Output of a DFT surrogate

Calculations on PdZn3Mg3O8 (space group R-3m) with ML-r2SCAN+SOC yield an Eg (r2SCAN+SOC) of 1.93 eV.
Calculations on In2Sr2O5 (space group Ima2) with ML-r2SCAN+SOC yield an Eg (r2SCAN+SOC) of 1.49 eV.
Calculations on Ag3CdK3HOF7 (space group C2) with ML-r2SCAN+SOC yield an Eg (r2SCAN+SOC) of 1.15 eV.
With ML-r2SCAN+SOC, we obtain for CsSn2F5 (space group I4/mcm) an Eg (r2SCAN+SOC) of 3.84 eV.
Calculations on AlNa3Sb2 (space group Fmm2) with ML-r2SCAN+SOC yield an Eg (r2SCAN+SOC) of 1.03 eV.
Calculations on AmTe2O5Br (space group I4/mmm) with ML-r2SCAN+SOC yield an Eg (r2SCAN+SOC) of 0.47 eV.
Calculations on RbYCuCl5 (space group C2/c) with ML-r2SCAN+SOC yield an Eg (r2SCAN+SOC) of 2.52 eV.
Calculations on RbNaLiBr3 (space group I-43m) with ML-r2SCAN+SOC yield an Eg (r2SCAN+SOC) of 4.85 eV.
Calculations on K2U3O14Se2 (space group P-1) with ML-r2SCAN+SOC yield an Eg (r2SCAN+SOC) of 1.91 eV.
With ML-r2SCAN+SOC, we obtain for PbIn2Li2S6 (space group P-1) an Eg (r2SCAN+SOC) of 1.31 eV.
Calculations on Sr2Mg2As2Se (space group R-3m) with ML-r2SCAN+SOC yield an Eg (r2SCAN+SOC) of 1.77 eV.
With ML-r2SCAN+SOC, we obtain for Sr4Ba3O7 (space group Immm) an Eg (r2SCAN+SOC) of 2.82 eV.
Calculations on Na8CeGe6O18 (space group R-3m) with ML-r2SCAN+SOC yield an Eg (r2SCAN+SOC) of 2.44 eV.
Calculations on SrTa3Ga2H3CN6 (space group C2/c) with ML-r2SCAN+SOC yield an Eg (r2SCAN+SOC) of 1.53 eV.
With ML-r2SCAN+SOC, we obtain for Ga2Ag2Te3Se (space group C2) an Eg (r2SCAN+SOC) of 0.68 eV.
Calculations on CuAgY2S2F2 (space group P1) with ML-r2SCAN+SOC yield an Eg (r2SCAN+SOC) of 1.60 eV.